{"compound": "CrNi4W3O16", "space_group": "P-3m1", "method": "ML-r²SCAN shifted to the HSE06 gap", "efficiency of an ideal solar cell 0.5 μm thick by direct absorption [%]": 12.3}
{"compound": "C₁₆H₁₂P₂Te", "space_group": "R3, #146", "method": "ML-r²SCAN+rVV10 shifted to the HSE06 gap", "efficiency of an ideal solar cell 0.5 μm thick by direct absorption [%]": 1.7}
{"compound": "Cs₂CdSe₂ (cesium cadmium selenide)", "space_group": "I4/mmm, #139", "method": "ML-r²SCAN+rVV10 shifted to the HSE06 gap", "efficiency of an ideal solar cell 0.5 μm thick by direct absorption [%]": 2.9}
{"compound": "N10H22S2", "space_group": "Cmc21", "method": "ML-r²SCAN+rVV10 shifted to the HSE06 gap", "efficiency of an ideal solar cell 0.5 μm thick by direct absorption [%]": 0.0}
{"compound": "LiBaP₃O₆N₃H₃", "space_group": "C2/m, #12", "method": "ML-r²SCAN shifted to the HSE06 gap", "efficiency of an ideal solar cell 0.5 μm thick by direct absorption [%]": 0.0}
{"compound": "PuV₂O₆ (plutonium vanadium oxide)", "space_group": "C2/m, #12", "method": "ML-r²SCAN+U shifted to the HSE06 gap", "efficiency of an ideal solar cell 0.5 μm thick by direct absorption [%]": 17.2}
{"compound": "C14H26PdO20S2", "space_group": "P-1", "method": "ML-r²SCAN+rVV10 shifted to the HSE06 gap", "efficiency of an ideal solar cell 0.5 μm thick by direct absorption [%]": 0.7}
{"compound": "CsHoCdTe₃ (cesium holmium cadmium telluride)", "space_group": "Cmcm, #63", "method": "ML-r²SCAN+rVV10 shifted to the HSE06 gap", "efficiency of an ideal solar cell 0.5 μm thick by direct absorption [%]": 12.8}
{"compound": "NiSiF6", "space_group": "P-1", "method": "ML-r²SCAN+U shifted to the HSE06 gap", "efficiency of an ideal solar cell 0.5 μm thick by direct absorption [%]": 0.0}
{"compound": "Na₂UHfN₄ (sodium uranium hafnium nitride)", "space_group": "P2/m, #10", "method": "ML-r²SCAN shifted to the HSE06 gap", "efficiency of an ideal solar cell 0.5 μm thick by direct absorption [%]": 7.7}
{"compound": "NaThCoBr6", "space_group": "F-43m", "method": "ML-r²SCAN shifted to the HSE06 gap", "efficiency of an ideal solar cell 0.5 μm thick by direct absorption [%]": 0.1}
{"compound": "C18H22I2N2O7", "space_group": "C2", "method": "ML-r²SCAN+rVV10 shifted to the HSE06 gap", "efficiency of an ideal solar cell 0.5 μm thick by direct absorption [%]": 0.0}
{"compound": "C₉H₇IN₂O", "space_group": "P1̄, #2", "method": "ML-r²SCAN+rVV10 shifted to the HSE06 gap", "efficiency of an ideal solar cell 0.5 μm thick by direct absorption [%]": 0.6}
{"compound": "Na3Ca2ScO6", "space_group": "C2/m", "method": "ML-r²SCAN shifted to the HSE06 gap", "efficiency of an ideal solar cell 0.5 μm thick by direct absorption [%]": 0.7}
{"compound": "AgInGeO4", "space_group": "I-4", "method": "ML-r²SCAN+rVV10 shifted to the HSE06 gap", "efficiency of an ideal solar cell 0.5 μm thick by direct absorption [%]": 9.2}
{"compound": "C₉H₆OW", "space_group": "Pc, #7", "method": "ML-r²SCAN+rVV10 shifted to the HSE06 gap", "efficiency of an ideal solar cell 0.5 μm thick by direct absorption [%]": 6.3}
{"compound": "HfNH", "space_group": "F4̄3m, #216", "method": "ML-r²SCAN shifted to the HSE06 gap", "efficiency of an ideal solar cell 0.5 μm thick by direct absorption [%]": 1.0}
{"compound": "Zr2As3PO12", "space_group": "P21/m", "method": "ML-r²SCAN+rVV10 shifted to the HSE06 gap", "efficiency of an ideal solar cell 0.5 μm thick by direct absorption [%]": 0.1}
{"compound": "Tl₂TiF₈ (thallium titanium fluoride)", "space_group": "C2/m, #12", "method": "ML-r²SCAN+U+rVV10 shifted to the HSE06 gap", "efficiency of an ideal solar cell 0.5 μm thick by direct absorption [%]": 0.4}
{"compound": "LaPu₂O₆ (lanthanum plutonium oxide)", "space_group": "Cm, #8", "method": "ML-r²SCAN+U shifted to the HSE06 gap", "efficiency of an ideal solar cell 0.5 μm thick by direct absorption [%]": 18.6}
{"compound": "Ba₂Cu₂InSbO₇", "space_group": "Ima2, #46", "method": "ML-r²SCAN shifted to the HSE06 gap", "efficiency of an ideal solar cell 0.5 μm thick by direct absorption [%]": 9.4}
{"compound": "Na₃LiZn₂H₈ (sodium lithium zinc hydride)", "space_group": "P3̄m1, #164", "method": "ML-r²SCAN shifted to the HSE06 gap", "efficiency of an ideal solar cell 0.5 μm thick by direct absorption [%]": 0.1}
{"compound": "Na₂LaYTe₄ (sodium lanthanum yttrium telluride)", "space_group": "P2₁/m, #11", "method": "ML-r²SCAN+rVV10 shifted to the HSE06 gap", "efficiency of an ideal solar cell 0.5 μm thick by direct absorption [%]": 9.0}
{"compound": "C10H8AgSi3O2", "space_group": "P2/c", "method": "ML-r²SCAN+rVV10 shifted to the HSE06 gap", "efficiency of an ideal solar cell 0.5 μm thick by direct absorption [%]": 5.8}